Approximate values from a learned model for materials that may not exist (not calculations)

[ML-r²SCAN+rVV10 with HSE06 band edges] Re(0001) on CaWO4(112) (scheelite structure): electron barrier height = 1.36 eV
[ML-r²SCAN+rVV10 with HSE06 band edges] Cd(0001) on Mg2SiO4(100) (olivine structure): electron barrier height = 3.17 eV
[ML-r²SCAN+rVV10 with HSE06 band edges] K (110)/BaWO₄ (101) interface: electron barrier height = 0.92 eV
[ML-r²SCAN+rVV10 with HSE06 band edges] Zn (0001)/baddeleyite-type HfO₂ (111) interface: electron barrier height = 1.50 eV
[ML-r²SCAN+rVV10 with HSE06 band edges] La (111)/rutile-type TiO₂ (100) interface: electron barrier height = 0.31 eV
[ML-r²SCAN+rVV10 with HSE06 band edges] Rh (111)/CaF₂ (111) interface: electron barrier height = 4.21 eV
[ML-r²SCAN+rVV10 with HSE06 band edges] Ir (111)/corundum-type Ga₂O₃ (0001) interface: electron barrier height = 2.37 eV
[ML-r²SCAN+rVV10 with HSE06 band edges] Pb (111)/Sr-terminated SrHfO₃ (010) interface: electron barrier height = 2.75 eV
[ML-r²SCAN+rVV10 with HSE06 band edges] Na (110)/SnO₂ (101) interface: electron barrier height = -0.51 eV
[ML-r²SCAN+rVV10 with HSE06 band edges] Tl (0001)/Sr-terminated SrZrO₃ (101) interface: electron barrier height = 2.11 eV
[ML-r²SCAN+rVV10 with HSE06 band edges] Pt₃Sn (111)/LaGaO₃ (100) interface: electron barrier height = 2.54 eV
[ML-r²SCAN+rVV10 with HSE06 band edges] Bi (0001)/SrO (110) interface: electron barrier height = 1.74 eV
[ML-r²SCAN+rVV10 with HSE06 band edges] Fe(110) on LaGaO3(010) (orthorhombic perovskite structure): electron barrier height = 2.42 eV
[ML-r²SCAN+rVV10 with HSE06 band edges] Nb (110)/Mg-terminated KMgF₃ (001) interface: electron barrier height = 3.48 eV
[ML-r²SCAN+rVV10 with HSE06 band edges] TiAl (101)/Y₂SiO₅ (001) interface: electron barrier height = 2.40 eV
[ML-r²SCAN+rVV10 with HSE06 band edges] CuZn (110)/α-cristobalite-type SiO₂ (001) interface: electron barrier height = 3.36 eV
[ML-r²SCAN+rVV10 with HSE06 band edges] Ta (110)/YPO₄ (100) interface: electron barrier height = 3.20 eV
[ML-r²SCAN+rVV10 with HSE06 band edges] V(110) on SiO2(111) (α-cristobalite structure): electron barrier height = 3.70 eV
[ML-r²SCAN+rVV10 with HSE06 band edges] Pd(001) on BeO(10−10) (wurtzite structure): electron barrier height = 5.83 eV
[ML-r²SCAN+rVV10 with HSE06 band edges] Pt₃Sn (111)/ZrO2-terminated BaZrO₃ (001) interface: electron barrier height = 2.29 eV
[ML-r²SCAN+rVV10 with HSE06 band edges] Zn (0001)/La₂SiO₅ (−101) interface: electron barrier height = 2.67 eV
[ML-r²SCAN+rVV10 with HSE06 band edges] Os (0001)/CaF₂ (110) interface: electron barrier height = 4.57 eV
[ML-r²SCAN+rVV10 with HSE06 band edges] Ag (001)/NaTaO₃ (010) interface: electron barrier height = 0.59 eV
[ML-r²SCAN+rVV10 with HSE06 band edges] Ce (111)/Ca-terminated CaZrO₃ (010) interface: electron barrier height = 0.90 eV